| formula | method | remark | barrier height Φ_Bp [eV] |
|---|---|---|---|
| film of Zr(10-11) on GaP(110), fit 2 | ML-r2SCAN+rVV10 with HSE06 band edges | this method failed a lab check | 1.10 |
| film of LaBi(100) on rhombohedral Al2O3(0001) | ML-r2SCAN+rVV10 with HSE06 band edges | this method failed a lab check | 4.42 |
| film of Ru(10-10) on Sc2Te3(001) | ML-r2SCAN+rVV10 with HSE06 band edges | this method failed a lab check | 0.10 |
| Fm-3m Cu(100) on R-3m RbLaS2(0001), fit 2 | ML-r2SCAN+rVV10 with HSE06 band edges | this method failed a lab check | 0.32 |
| Fm-3m Ni(110) on R3c LiTaO3(11-20) | ML-r2SCAN+rVV10 with HSE06 band edges | this method failed a lab check | 3.95 |
| film of TmTl(110) on ZnSnSb2(110) | ML-r2SCAN+rVV10 with HSE06 band edges | this method failed a lab check; 4f levels left out | 0.17 |
| film of Tm(0001) on AgInTe2(001) | ML-r2SCAN+rVV10 with HSE06 band edges | this method failed a lab check; 4f levels left out | 0.57 |
| film of TaSe3(001) on TiNb3O6(10-11) | ML-r2SCAN+rVV10 with HSE06 band edges | this method failed a lab check | 0.59 |
| film of Cr2AlC(0001) on ZnO(10-10) | ML-r2SCAN+rVV10 with HSE06 band edges | this method failed a lab check | 2.52 |
| P-6m2 ZrTe(10-10) on Fm-3m LiF(100) | ML-r2SCAN+rVV10 with HSE06 band edges | this method failed a lab check | 4.90 |
| film of Ni3P(110) on BiOI(001) | ML-r2SCAN+rVV10 with HSE06 band edges | this method failed a lab check | 2.46 |
| film of SiTe2(0001) on cubic HfO2(111) | ML-r2SCAN+rVV10 with HSE06 band edges | this method failed a lab check | 2.74 |
| film of Nb4AlC3(0001) on Al2Ge2O7(100) | ML-r2SCAN+rVV10 with HSE06 band edges | this method failed a lab check | 4.12 |
| film of SrSn(010) on AlGaN2(010) [wurtzite (10-10)] | ML-r2SCAN+rVV10 with HSE06 band edges | this method failed a lab check | 2.72 |
| film of CuAl2(101) on K2S(110), fit 3 | ML-r2SCAN+rVV10 with HSE06 band edges | this method failed a lab check | 2.80 |
| Cmmm Ta5B6(010) on C2/c YNbO4(22-1) | ML-r2SCAN+rVV10 with HSE06 band edges | this method failed a lab check | 4.04 |
| film of hexagonal La(0001) on TlI(010) | ML-r2SCAN+rVV10 with HSE06 band edges | this method failed a lab check | 1.76 |
| film of TaTe4(100) on AlN(10-10), fit 2 | ML-r2SCAN+rVV10 with HSE06 band edges | this method failed a lab check | 2.15 |
| film of PrCd(100) on BaCu2O2(001) | ML-r2SCAN+rVV10 with HSE06 band edges | this method failed a lab check; 4f levels left out | 2.44 |
| I4/mmm In(101) on P21/c LaVO4(011) | ML-r2SCAN+rVV10 with HSE06 band edges | this method failed a lab check | 4.35 |
| film of Al(111) on RuAs2(010) | ML-r2SCAN+rVV10 with HSE06 band edges | this method failed a lab check | 0.97 |
| film of HfSi(210) on WS2(0001) | ML-r2SCAN+rVV10 with HSE06 band edges | this method failed a lab check | 1.06 |
| film of BiTi8O7(010) on trigonal SnO2(0001) | ML-r2SCAN+rVV10 with HSE06 band edges | this method failed a lab check | 3.54 |
| film of NiSi2(110) on trigonal GeO2(10-11) | ML-r2SCAN+rVV10 with HSE06 band edges | this method failed a lab check | 4.38 |